* Pt host with Li solute at T = 400 K: ML-r²SCAN ΔG_seg (bulk → GB) 0.0 eV
* Si solute in hcp Co at 700 K: ML-r²SCAN ΔG_seg (bulk → GB) -0.3 eV